Ca5Ni3Os2P5 (Pm, #6) | ML-r²SCAN | bulk modulus 93 GPa
FeGeRuZr (F-43m, #216) | ML-r²SCAN+rVV10 | bulk modulus 212 GPa